# Estimates from a network trained on simulations for known or invented materials

1. Sr2AsN3 (Imm2, #44), temperature: 300: ML-r2SCAN mean lattice thermal conductivity with one isotope of each element at 300 K by the Boltzmann equation in r2SCAN 5.5 W/(m K)
2. Na2FeIO6 (P2_1/c, #14), temperature: 300: ML-r2SCAN mean lattice thermal conductivity with one isotope of each element at 300 K by the Boltzmann equation in r2SCAN 4.1 W/(m K)
3. Sr6Np(CN2)2N3 (P4/mmm), at 300 K: ML-r2SCAN isotopically pure lattice thermal conductivity 1.78 W/(m K)
4. Ca2Ga2O5 (calcium gallium oxide) (Ima2, #46), absolute temperature 300 K: ML-r2SCAN isotopically pure lattice thermal conductivity 3.9 W/(m K)